Estimates, from a fitted model

# ML-estimated melting point T_m [K]; ML-estimated thermal conductivity λ [W/(m K)]; ML-estimated average atomic volume [Å³ per atom]; ML-estimated shear modulus [GPa]
ZnZrF6 is 1024, 2.67, 14.83, 23.5
TiPdSn is 1569, 7.9, 19.39, 51
CrCo is 1745, 43.5, 11.43, 107
NdBi2 (Imma, orthorhombic) is 1339, 10.4, 30.4, 22.6
K3Fe4Tc3Se6O30 is 910, 1.98, 14.76, 21.5
Ta3.03Sb0.97 is 2360, 9.0, 18.23, 90
FeI3 is 619, 1.11, 35.6, 7.8
B4Ba is 2659, 19.8, 12.52, 119
BSeCl is 467, 4.05, 24.6, 6.1
AlCo2Ni is 1561, 84, 11.56, 74
Sc17Sn4 is 1863, 6.3, 23.6, 38.2
CuInTa2Se6 is 1255, 1.17, 22.4, 23.1
AsF3 is 299, 1.29, 16.48, 7.0
CrCuGeSe4 is 1059, 1.11, 21.3, 26.3
ClO is 157, 2.28, 21.2, 4.23
TlCaBr3 is 793, 0.483, 32.6, 9.4
EuSiPt5 is 1865, 14.8, 16.98, 70
GeNCl (Pmn21, orthorhombic) is 880, 8.9, 19.32, 24.5
Na7NbAs4 is 1057, 1.47, 25.2, 14.4
Sc4OsF4 is 1680, 2.86, 14.83, 49.5
CoGaCrTe4 is 1023, 1.83, 25.7, 21.6
Ti2CrS4 is 1665, 2.19, 17.04, 50.1
SbF5 is 374, 2.57, 15.06, 14.5
CsLi(NH2)2 is 576, 1.47, 12.31, 12.4
MoVRh is 1814, 14.6, 14.27, 88
BaLaBSe4 is 1386, 0.89, 26.8, 19.3
BrN is 237, 2.03, 28.0, 4.25
Te9Bi2Ti3 is 1162, 1.73, 29.0, 18.9
Cs3CdI5 is 781, 0.404, 48.3, 5.1
TbSbRh is 1820, 8.8, 21.0, 48.0
Rb2AgBr3 is 724, 0.53, 35.0, 7.2
Pt34S11 (P21/c, monoclinic) is 1276, 10.9, 15.68, 43.9